Estimates for ideal, clean interfaces

| Compound | Theory | Remark | Interfacial work of separation [J m⁻²] |
|---|---|---|---|
| rhombohedral RbDyO2(10-14) on top of orthorhombic K2Se3(100) | surrogate r2SCAN+rVV10 | - | 0.41 |
| MAX-phase Ti2GaN(0001) on top of monoclinic Ni3Sn4(100) | surrogate r2SCAN+rVV10 | - | 3.92 |
| α-V3S(110) on top of tetragonal Mo2B(101) | surrogate r2SCAN+rVV10 | - | 4.47 |
| Fm-3m SrO(100) on Cmce Ta3I7(001) | surrogate r2SCAN+rVV10 | - | 0.25 |
| orthorhombic NbB(010) on top of cubic Cs2GeF6(111) | surrogate r2SCAN+rVV10 | this method failed a lab check: work of separation | 0.51 |
| cubic CaS(100) on top of orthorhombic LiC(101) | surrogate r2SCAN+rVV10 | - | 0.64 |
| α2-Ti3Al(0001) on top of cubic Ba2MgWO6(111) | surrogate r2SCAN+rVV10 | this method failed a lab check: work of separation | 1.76 |
| tetragonal Sn(100) on top of L-Mg2NF(101) | surrogate r2SCAN+rVV10 | this method failed a lab check: work of separation | 0.68 |
| P63/mmc Ti(0001) on Fm-3m LaMg3(100) | surrogate r2SCAN+rVV10 | - | 2.41 |
| cubic LaRh2(100) on top of cubic MgAu(110) | surrogate r2SCAN+rVV10 | - | 2.53 |
| Td-WTe2(001) on top of tetragonal V3B2(100) | surrogate r2SCAN+rVV10 | - | 1.58 |
| F-43m CuBr(110) on F-43m ZnS(110) | surrogate r2SCAN+rVV10 | - | 0.79 |
| rutile CoF2(100) on top of cubic CdTe(100) | surrogate r2SCAN+rVV10 | - | 0.42 |
| tetragonal SmSF(001) on top of cubic CuCl(100) | surrogate r2SCAN+rVV10 | - | 0.72 |
| cubic BaZrO3(110) on top of tetragonal ZnSnAs2(110) | surrogate r2SCAN+rVV10 | - | 1.12 |
| hexagonal LaCu2(10-11) on top of cubic ScPt(110) | surrogate r2SCAN+rVV10 | - | 2.16 |